A fitted model's guesses for real and hypothetical materials.

ML-r2SCAN+U predicts that CoMnP4O12 [C2/c] has a K_0 of 63 GPa.

ML-r2SCAN+rVV10 gives amorphous Zr95Au5 oxide (remark: a learned potential made the glass) a formation energy per atom of -3.58 eV per atom.

ML-r²SCAN predicts that a neutral Se-site vacancy (V_Se) in Ba8Bi3AsSe2 [P2_1/m] (Se-rich regime) has an E_form of 4.86 eV.

ML-r²SCAN gives a-Al2O3 with a largely disordered ZrHf metal gate (remark: a learned potential made the glass; this method failed a lab check) an effective metal work function of 3.60 eV.

ML-r²SCAN gives Zr9Ti3C3SN2 [C2/m] a K_0 of 152 GPa.

an ML model of a dielectric-dependent hybrid + spin-orbit coupling gives β-La0.75Lu0.5Ga0.75O3/β-InLuO3 on β-Ga2O3(001) (remark: this method failed a lab check) a valence band offset E_v(β-La0.75Lu0.5Ga0.75O3) − E_v(β-InLuO3) of -0.33 eV.

an ML model of a dielectric-dependent hybrid + spin-orbit coupling gives KTaO3/SrZrO3 on BaSnO3(001) (remark: this method failed a lab check) a valence band offset E_v(KTaO3) − E_v(SrZrO3) of 0.52 eV.

ML-r2SCAN with HSE06 band edges predicts that a Ba-site vacancy (V_Ba) in BaB2Se6 [Cmce] (at the allowed chemical potentials that minimize its formation energy) (remark: further charges may be stable) has a defect formation energy at mid-gap of 0.21 eV.